None of the values below was calculated or measured; each is a machine-learned estimate of what the named method would yield. Some random noise has been added.

Entry for Sn(100) on Co-ended CoSi(111) (FeSi structure) with 0.43 ML of Cl between them (remark: not checked against measurements): ML-predicted r2SCAN relaxed work of separation (impurity left on the energetically preferred surface) = 0.6 J/m2.
The ML-predicted r2SCAN prediction for the work of adhesion (energy per area to part the interface into relaxed surfaces, leaving the impurity where the energy is lower) of Cr(110)/anti-CdI2-type Ta2C(01-12) with F at 3/4 monolayer coverage between film and substrate (remark: not checked against measurements) is 0.74 J/m².
ML-predicted r2SCAN+rVV10 | Rh(111) on rock salt-type KBr(001) with O impurities at 4.1e14 cm⁻² where the two meet (remark: this method failed a lab check: a work of adhesion's change between two substrates) | relaxed work of separation (cost per unit area of detaching the film, with the impurity on the more favourable face) | 0.65 J/m²
Note on N at a site normally held by Si and a single F atom replacing Ge in adjacent positions in the SiGe lattice: pair dissociation energy (energy needed to split the neutral pair into isolated neutral defects) with ML-predicted HSE06 is about 2.0 eV.
For reference, the ML-predicted HSE06 neutral complex binding energy for one O atom in an interstitial position directly beside an extra S atom between lattice sites in germanium is 0.7 eV.
Evaluating the defect-defect binding energy for InGaAs2 (P-4m2) with C at a site normally held by Ga sitting right next to Na at an interstitial site (remark: all defects neutral) with ML-predicted HSE06 gives 0.31 eV.
For a substitutional N atom at the amorphous TiO2/Ge(001) interface (remark: an idealized interface; a learned potential made the glass), the segregation energy (best interface site versus semiconductor bulk, negative values favour pile-up) at the ML-predicted r2SCAN level of theory is -1.1 eV.
